Surrogate-model predictions

GaAs [F-43m], Nb migration by the interstitial mechanism, zinc-blende, charge 0
functional: estimated HSE06
migration barrier: 1.6 eV

zinc-blende AlAs [F-43m], Ta_i diffusion, 1+ charge state
functional: ML-estimated HSE06
migration barrier: 1.87 eV

4H-SiC [P63mc], N_i diffusion, 1+ charge state
functional: ML-estimated r²SCAN
migration barrier: 2.41 eV

zircon-type ZrSiO4 [I41/amd], Hf_i diffusion, 2+ charge state
functional: ML-r²SCAN
migration barrier: 0.47 eV

wurtzite GaN [P63mc], Cl_i diffusion, 3+ charge state
functional: surrogate r²SCAN
migration barrier: 1.44 eV

Si [Fd-3m], W migration by the vacancy mechanism, diamond-cubic, on Si's site, paired with a vacancy of Si, charge +1
functional: surrogate r²SCAN
migration barrier: 1.98 eV

tetragonal ZrO2 [P42/nmc], Zr-vacancy-assisted migration of Zr-site Be, 6- charge state
functional: ML-estimated r²SCAN
migration barrier: 2.2 eV

zinc-blende ZnS [F-43m], Li_i diffusion, 1+ charge state
functional: ML-predicted r²SCAN
migration barrier: 0.57 eV

rock-salt MgO [Fm-3m], Nb_i diffusion, 5+ charge state
functional: surrogate r²SCAN
migration barrier: 3.14 eV

fluorite-type NiSi2 [Fm-3m], Si-vacancy-assisted migration of Si-site W
functional: surrogate r²SCAN
migration barrier: 1.87 eV

Al2O3 [C2/m], Cr migration by the interstitial mechanism, θ-phase, charge +1
functional: ML-r²SCAN
migration barrier: 0.43 eV

bulk 2H-MoS2 [P63/mmc], W_i diffusion, 6+ charge state
functional: ML-HSE06
migration barrier: 1.69 eV

α-quartz GeO2 [P3121], O-vacancy-assisted migration of O-site I, 3+ charge state
functional: ML-estimated HSE06
migration barrier: 2.95 eV

cuprite Cu2O [Pn-3m], C_i diffusion, 4+ charge state
functional: estimated HSE06
migration barrier: 1.28 eV

polar orthorhombic HfO2 [Pca21], Hf-vacancy-assisted migration of Hf-site Cu, 6- charge state
functional: estimated r²SCAN
migration barrier: 2.19 eV

bixbyite Sc2O3 [Ia-3], Ge_i diffusion, 2- charge state
functional: surrogate r²SCAN
migration barrier: 1.38 eV

bulk 2H-WSe2 [P63/mmc], interstitial vanadium diffusion, 2+ charge state
functional: surrogate r²SCAN
migration barrier: 1.52 eV

rhombohedral YOF [R-3m], Lu_i diffusion, 3+ charge state
functional: ML-estimated r²SCAN
migration barrier: 2.3 eV

fcc Ag [Fm-3m], Ag-vacancy-assisted migration of Ag-site Pt
functional: estimated r²SCAN
migration barrier: 0.87 eV

rutile SnO2 [P42/mnm], Ti_i diffusion, 2+ charge state
functional: ML-predicted r²SCAN
migration barrier: 1.21 eV

orthorhombic YF3 [Pnma], Cr_i diffusion, 1+ charge state
functional: ML-r²SCAN
migration barrier: 1.22 eV

wurtzite AlN [P63mc], I_i diffusion, 1+ charge state
functional: ML-r²SCAN
migration barrier: 1.46 eV

zinc-blende CdTe [F-43m], Hf_i diffusion, 2+ charge state
functional: ML-estimated r²SCAN
migration barrier: 1.17 eV

β-Si3N4 [P63/m], Al_i diffusion, 1- charge state
functional: ML-estimated r²SCAN
migration barrier: 0.52 eV

LiTaO3 [R3c], Cd migration by the interstitial mechanism, rhombohedral, charge +2
functional: ML-r²SCAN
migration barrier: 1.73 eV

Ge [Fd-3m], Cl migration by the interstitial mechanism, diamond-cubic, charge -1
functional: ML-estimated HSE06
migration barrier: 1.24 eV

rhombohedral AlLaO3 [R-3c], interstitial vanadium diffusion, 3+ charge state
functional: ML-estimated HSE06
migration barrier: 1.79 eV

WC-type TaN [P-6m2], N-vacancy-assisted migration of N-site Pt
functional: estimated r²SCAN
migration barrier: 4.82 eV

hexagonal La2O3 [P-3m1], Se_i diffusion, 2+ charge state
functional: surrogate r²SCAN
migration barrier: 1.29 eV

rock-salt TiN [Fm-3m], N-vacancy-assisted migration of N-site Ga
functional: ML-r²SCAN
migration barrier: 3.56 eV

Y2O3 [Ia-3], Si migration by the interstitial mechanism, bixbyite, charge -2
functional: surrogate HSE06
migration barrier: 1.63 eV

WS2 [P63/mmc], Cl migration by the interstitial mechanism, bulk 2H, charge +1
functional: ML-estimated r²SCAN
migration barrier: 0.89 eV